Hi all, just a reminder that the ML-estimated Debye θ of Nb₂Mn₉Y₃Se₁₂S₄ is 255 kelvin.
Inset: Na4BeP2; ML-estimated Debye θ = 354 K.